Within ML-r2SCAN, Zr4Fe6RuAl [P-3m1] is found to have a plasma energy ħω_p of 2.02 eV.
Within ML-r2SCAN, Ti3NbCu2C2 [P3m1] is found to have a plasma energy ħω_p of 2.81 eV.
Ni5Pt6Al [Cmmm] was studied in ML-r2SCAN, where its plasma energy ħω_p equals 5.32 eV.
SrY2Ga5Cu2Ir [Cm] was studied in ML-r2SCAN, where its plasma energy ħω_p equals 3.77 eV.